About these data: all values are estimated by a machine-learned model of the named method and are neither calculated nor measured. Some random noise has been added.

Estimated complex binding energy (neutral defects, positive if bound) for a vacancy of Se next to Sc on W's site in 2H-WSe2 (P63/mmc) (estimated hybrid DFT (HSE06)): 0.7 eV.
What does estimated hybrid DFT (HSE06) give for the association energy for neutral pair from neutral constituents (positive if bound) of a V_In-Mo_In pair in cubic indium oxide? 3.4 eV.
The entry for V_Te–Li_Zn in ZnTe (F-43m, #216) records the estimated hybrid DFT (HSE06) association energy (neutral pair from neutral constituents, isolated defects minus complex) as 2.1 eV.
Modelling substitutional phosphorus at the junction of Os and Si(001) (remark: an idealized interface) with estimated DFT (r2SCAN), one finds that the segregation energy per atom (most stable interface position minus a position inside the semiconductor) is -0.8 eV.
Checked the estimated DFT (r2SCAN) best-site segregation energy (interface minus semiconductor interior) for an interface between Ru (hcp) and Ge(110) containing arsenic at a site normally held by Ge (remark: an idealized interface) and got -1.2 eV.
If estimated r2SCAN+rVV10 is used for the Ru(0001)/PdCoO₂(011̄2) (delafossite type) interface after the addition of 0.42 ML of boron (remark: this method has passed no lab check, and failed one on pairs that react), the resulting relaxed separation work (lower of the values for leaving the impurity on the film or on the substrate) is 2.82 J/m^2.
The estimated DFT (r2SCAN) value of the segregation energy (best interface site versus semiconductor bulk, negative values favour pile-up) for the a-Sc₀.₉Hf₀.₁O₁.₅₅/Si(001) heterointerface hosting substitutional boron (remark: an idealized interface; a learned potential made the glass) is about -0.6 eV.
According to estimated DFT (r2SCAN), the dopant segregation energy (best interface site relative to the semiconductor interior, negative if the interface is preferred) for one fluorine atom in an interstitial position at the interface of a-Tm₀.₇Al₀.₃O₀.₉₁N₀.₃₉ on SiGe₃(001) (remark: an idealized interface; a learned potential made the glass) equals about -1.7 eV.
For tellurium substituting for Si sitting between the Tl film and the Si(001) surface (remark: an idealized interface), the minimum segregation energy (interface minus semiconductor interior, at the most favourable site) at the estimated DFT (r2SCAN) level of theory is about -2.3 eV.
Property: best-site segregation energy; system: an interstitial manganese atom at the interface of Mo₂C (ζ-Fe2N type) on SiGe(001) (remark: an idealized interface); estimated DFT (r2SCAN) value: about -3.0 eV.
With estimated DFT (r2SCAN), the bulk-to-interface transfer energy (dopant energy at the best interface site minus that in the semiconductor) for a single niobium interstitial at the a-Ca₀.₈Ge₀.₂O₁.₂/SiGe(001) interface (remark: an idealized interface; a learned potential made the glass) is -0.8 eV.
Estimated hybrid DFT (HSE06) | Ba incorporated on the In sublattice complexed with a Cu interstitial defect in zinc-blende InP | binding energy E_b (neutral pair from neutral constituents, energy cost of separating the pair) | 1.50 eV
Entry for a Bi–Cr defect pair (Bi(O)–Cr(i)) in ceria (cerium(IV) oxide): estimated hybrid DFT (HSE06) Eb for neutral pair from neutral constituents (> 0 is attractive) = 1.9 eV.
The estimated DFT (r2SCAN) data give the bulk-to-interface transfer energy (dopant energy at the best interface site minus that in the semiconductor) for the ScNiGa₂/Si(001) heterointerface hosting substitutional nitrogen (remark: an idealized interface) as -2.8 eV.
Checked the estimated DFT (r2SCAN) segregation energy per dopant atom for the ZrPt₃ (relaxed from COD 1522858)/Si(111) heterointerface hosting gallium occupying one Si site (remark: an idealized interface) and got -0.7 eV.
Applied to MoS₂ monolayer containing an extra tungsten atom on the monolayer and the tellurium-on-S substitution as nearest neighbours, estimated hybrid DFT (HSE06) gives the binding energy (energy released when two neutral defects form a neutral pair) as -1.50 eV.
